Rough figures, taken from calculations and perturbed at random

Within approximate HSE06, an oxygen atom at an interstitial site beside silicon substituting for yttrium in bixbyite Y2O3 is found to have an energy of the -1/-3 transition below the conduction band bottom of 1.04 eV.
A C interstitial beside Al substituting for Si in 4H-SiC in P63mc was studied in approximate HSE06, where its depth of the 0/-1 level below the CBM equals 1.27 eV.
The nearest-neighbour pair of the N-on-O substitution and Mg at a site normally held by Hf in monoclinic HfO2 was studied in approximate HSE06, where its transition level below conduction band (0/-3) equals 2.95 eV.